Task: estimate the ML-DFT (r2SCAN) result for gallium beryllium sulfide (Ga<sub>4</sub>Be<sub>2</sub>S) (C2/m, No. 12).
Answer: rms band velocity at the Fermi level 10.2 ×10⁵ m/s

Q: What does ML-r²SCAN+rVV10 give for As<sub>7</sub>CdLa<sub>2</sub>Si<sub>2</sub> (I-42m, No. 121)?
A: The predicted a<sub>V</sub> (lowest direct gap) is 0.43 eV.

Q: What does ML-r²SCAN+D4 give for Ir<sub>3</sub>SbSe<sub>2</sub> (P-3m1, No. 164)?
A: The net magnetic moment μ is 0.000 μB/atom.

Q: What does ML-r²SCAN+rVV10 give for Ir3TeBr7 (P3m1)?
A: The in-plane (ab) hole effective mass is 3.2 m_0.

Q: What does ML-DFT (r2SCAN) give for calcium uranium zinc oxide (CaU<sub>3</sub>Zn<sub>2</sub>O<sub>12</sub>) (P3, No. 143)?
A: The band center of the strongest IR absorption is 472 cm⁻¹.

Task: estimate the ML-DFT (r2SCAN) result for intermetallic ZrRhCa (P-62c, No. 190).
Answer: speed of longitudinal sound waves 4.28 km s⁻¹

Task: estimate the ML-DFT (r2SCAN) result for intermetallic YAl<sub>11</sub>Cr<sub>4</sub>Hg<sub>2</sub> (I4mm, No. 107).
Answer: minimum Drude plasma frequency over polarization directions 1.48 eV

Q: What does ML-DFT (r2SCAN) give for Co14AlSi (Amm2)?
A: The spectral width of the hyperbolic regime is 0.000 eV.